Crystal; Space group; Theory; Effective mass of electrons [m_0]
SrB3O3(OH)5·H2O; P-1; ML-r2SCAN+rVV10; 0.55
Na3Pr(LaO3)2; P21/c; ML-r2SCAN; 0.76
Cs2GaAlSe4; C2; ML-r2SCAN+rVV10; 0.52
SrZnMnF6; P312; ML-r2SCAN+U; 0.54
Ba5Bi2OS; P4/mmm; ML-r2SCAN; 0.276
LaTi2TaO8; C2/m; ML-r2SCAN; 1.64
RbPbLaCl6; P-31c; ML-r2SCAN+rVV10; 21.0
Zn2O(CN2); P-4m2; ML-r2SCAN+rVV10; 0.47